Rough figures, taken from calculations and perturbed at random

| Compound | Case | Method | Remark | Result |
|---|---|---|---|---|
| zinc-blende Si0.5Ge0.5 | (As(Si)–Ga(Si)) defect complex, ordered mixed crystal | approximate hybrid DFT (HSE06) | As_Si–Ga_Si(0) can rearrange into a lower defect | pairing energy (As(Si)⁺ + Ga(Si)⁻ ⇌ (As(Si)-Ga(Si))⁰, energy released on pairing) 0.3 eV |
| wurtzite GaN | (As(N)–V(N)) defect complex | approximate hybrid DFT (HSE06) | - | pairing energy (As(N)⁰ + V(N)⁺ ⇌ (As(N)-V(N))⁺, energy released on pairing) 0.35 eV |